# Values estimated by a neural network

When AlAsSe4 (P3121) is calculated with ML-DFT-r2SCAN, the conduction-band density-of-states effective mass is 1.17 mₑ.

We ran ML-DFT-r2SCAN on Nd4Si2O7S3 (I41/amd) and found that its conduction-band density-of-states effective mass is 2.61 mₑ.

We ran ML-r2SCAN+rVV10 on Si3H28C28S5O16 (P-1) and found that its conduction-band density-of-states effective mass is 8.8 mₑ.

We ran ML-DFT-r2SCAN on the barium actinium niobium oxide Ba2AcNbO6 (C2/m) and found that its conduction-band density-of-states effective mass is 1.39 mₑ.

When the barium yttrium gallium oxide Ba2YGaO5 (P21/c) is calculated with ML-DFT-r2SCAN, the conduction-band density-of-states effective mass is 0.44 mₑ.

When Y3CuW3SeO16 (P21/c) is calculated with ML-r2SCAN+U+rVV10, the conduction-band density-of-states effective mass is 6.1 mₑ.

We ran ML-DFT-r2SCAN on ZnGaON (Pca21) and found that its conduction-band density-of-states effective mass is 0.188 mₑ.

When MnIn2TeRh2O11 (P-1) is calculated with ML-r2SCAN+U, the conduction-band density-of-states effective mass is 5.6 mₑ.

We ran ML-r2SCAN+U on Zn2O2(MnO4) (P212121) and found that its conduction-band density-of-states effective mass is 10.1 mₑ.

When the zinc gallium fluoride ZnGaF4 (Pna21) is calculated with ML-DFT-r2SCAN, the conduction-band density-of-states effective mass is 1.23 mₑ.

When Li2CoGeO4 (Pmn21) is calculated with ML-r2SCAN+U, the conduction-band density-of-states effective mass is 0.48 mₑ.

When Fr3La(AsO4)2 (P-3m1) is calculated with ML-DFT-r2SCAN, the conduction-band density-of-states effective mass is 0.42 mₑ.

We ran ML-r2SCAN+U on NbInTeO6 (P312) and found that its conduction-band density-of-states effective mass is 1.40 mₑ.

We ran ML-r2SCAN+rVV10 on the yttrium tin sulfide Y2SnS4 (Fddd) and found that its conduction-band density-of-states effective mass is 0.94 mₑ.

When Rb2Ca3Br8 (C2/m) is calculated with ML-r2SCAN+rVV10, the conduction-band density-of-states effective mass is 0.40 mₑ.

When Ce3Si3C3N11 (P4bm) is calculated with ML-DFT-r2SCAN, the conduction-band density-of-states effective mass is 15.9 mₑ.

We ran ML-DFT-r2SCAN on Zn3B7O13I (Fddd) and found that its conduction-band density-of-states effective mass is 0.53 mₑ.

When C7H11Cl4N2Sb (C2/c) is calculated with ML-r2SCAN+rVV10, the conduction-band density-of-states effective mass is 6.1 mₑ.

We ran ML-r2SCAN+rVV10 on LaHCl2 (P63/mmc) and found that its conduction-band density-of-states effective mass is 10.7 mₑ.

We ran ML-DFT-r2SCAN on Ag2H6TeO6Cl2 (P21/c) and found that its conduction-band density-of-states effective mass is 0.64 mₑ.

We ran ML-r2SCAN+rVV10 on Ti(O2)F2 (P-1) and found that its conduction-band density-of-states effective mass is 10.0 mₑ.

When IrPTe (Pbca) is calculated with ML-DFT-r2SCAN, the conduction-band density-of-states effective mass is 0.84 mₑ.

When BeInAgTeSe2 (P-1) is calculated with ML-r2SCAN+rVV10, the conduction-band density-of-states effective mass is 0.214 mₑ.

We ran ML-DFT-r2SCAN on TlMg6Zn7Te7Se7 (R3) and found that its conduction-band density-of-states effective mass is 0.78 mₑ.